Surrogate-model predictions

- film of hcp erbium (10-11) on fcc actinium (111): surrogate r2SCAN+rVV10 work per unit area to separate the interface into two free surfaces 1.84 J m-2